Machine-learning estimates for known or invented materials

1. Mg9Mo10O24 (P-1): ML-r2SCAN+U energy offset of the next same-spin conduction band 0.03 eV
2. amorphous Ga oxynitride with 51% N: ML-r2SCAN+rVV10 (remark: a learned potential made the glass) mean nearest-neighbour bond distance 1.961 Å
3. junction between Si0.0625Ge0.9375 and Si0.6875Ge0.28125Sn0.03125, coherently strained to (110)-oriented Ge: ML-HSE06 + SOC estimated band gap Eg of Si0.6875Ge0.28125Sn0.03125 0.86 eV
4. YIrAu5 (P4/mmm): ML-DFT (r2SCAN) interband ε2 at 0.75 eV 40.4